Properties predicted by machine learning for possibly hypothetical materials (not calculations).

Calculations on the a-Al2O3/crystalline NbZrN2 interface with ML-DFT-r2SCAN (remark: a learned potential made the glass) yield a work of separation with slabs frozen at the interface geometry of 1.16 J/m^2.
Calculations on magnesium at an interstitial site in La2S3O9 in Pnma, #62 (in the growth environment that most promotes this defect) with ML-r2SCAN with HSE06 band edges (remark: further charges may be stable) yield a defect formation energy at mid-gap of 3.01 eV.
With ML-RPBE, we obtain for the (110) surface plane of BiIn8As7 in F-43m, #216 a H adsorption energy (RPBE) of 0.54 eV.
Calculations on the neutral sulfur vacancy in SnBiS2 in Pnma, #62 (in the sulfur-rich limit) with ML-HSE06+D3 yield an E_f of 1.62 eV.
Calculations on ordered BaW0.5Mo0.5O3 in P21/c, #14 with ML-r2SCAN+U (remark: without LO-TO splitting) yield a highest phonon wavenumber at q = 0 (without LO–TO splitting) of 775 1/cm.
Calculations on AlHf3Sc2 in Cmmm, #65 with ML-DFT-PBEsol yield a bulk resistivity at room temperature of 93 μΩ-cm.
With ML-DFT-r2SCAN, we obtain for amorphous 22.6Al2O3·31.5BaO·31.5SiO2·14.4B2O3 (remark: a learned potential made the glass) a DC dielectric constant of 7.8.
Calculations on Re and Rb on each other's sites in RbNaRe2O8 in C2/m (charge: 0) with ML-DFT-r2SCAN yield a formation energy of a close antisite pair of 7.03 eV.
With ML-DFT-r2SCAN, we obtain for Sr2Zn3In in Pm a plasma frequency ω_p of 3.76 eV.
Calculations on ZnTiO3 (zinc metatitanate) in Cc, #9 (temperature: 300) with ML-r2SCAN+rVV10 yield a lattice contribution to the thermal conductivity at 300 K (directional average, single isotope per element, r2SCAN + BTE) of 5.4 W/mK.
With ML-DFT-HSE06, we obtain for Cu6ZnAl2F14 in C2/c, #15 an estimated bandgap energy of 2.68 eV.
Calculations on RuCuCa2O6 in R3, #146 with ML-DFT-r2SCAN (remark: without LO-TO splitting) yield a highest phonon wavenumber at q = 0 (without LO–TO splitting) of 663 1/cm.
With ML-DFT-r2SCAN, we obtain for GaYO4 in I41/amd, #141 a formation enthalpy of -2.36 eV/atom.
Calculations on the (101) surface plane of Ga5RuTi2 in P4/mmm, #123 with ML-DFT-r2SCAN yield a surface energy per unit area of 1.44 J/m^2.
Calculations on MoZnLiF6 in P-31c, #163 with ML-DFT-r2SCAN yield an effective hole mass of 19.3 mₑ.
With ML-DFT-r2SCAN, we obtain for the (110) surface of Mn2VO5 in Cmcm a surface energy per unit area of 0.69 J/m^2.
Calculations on the Zn0.6875Cd0.3125S0.3125Se0.6875–In0.25Al0.3125Ga0.4375As0.0625P0.9375 heterointerface on ZnSe(001) with ML-HSE06 with spin–orbit coupling (remark: this method failed a lab check) yield a barrier height for electrons going from the first layer to the second layer of 0.40 eV.
With ML-r2SCAN+rVV10 with HSE06 band edges, we obtain for a cubic ThN(111) contact on tetragonal AgAuF4(110) (remark: this method failed a lab check) a φ_Bn of 0.92 eV.
Calculations on PtTa3Ba24O4 in Cmme, #67 with ML-DFT-HSE06 yield an estimated bandgap energy of 0.00 eV.
Calculations on crystalline Nb3Mo on amorphous Al2O3 with 2 O/nm² between them with ML-DFT-r2SCAN (remark: a learned potential made the glass; this method failed a lab check) yield a Φ_m,eff of 4.03 eV.
Calculations on the (11-23) surface of TlAs2Te4 in R-3m with ML-r2SCAN+rVV10 yield a surface energy per unit area of 0.28 J/m^2.
Calculations on the a-ZrO2/Ca3Au interface, with 4.5 O/nm² at the interface with ML-DFT-r2SCAN (remark: a learned potential made the glass) yield a work of separation with slabs frozen at the interface geometry of 3.35 J/m^2.
With ML-DFT-r2SCAN, we obtain for Co at infinite dilution in α-chromium metal a solution enthalpy referenced to the pure solute element of 0.55 eV.
With an ML model of the study of adsorption in HSE06 (starting from r2SCAN's structures), we obtain for the (010) surface plane of Sc2GeP in Cmcm, #63 a HSE06 adsorption energy of O of -0.61 eV.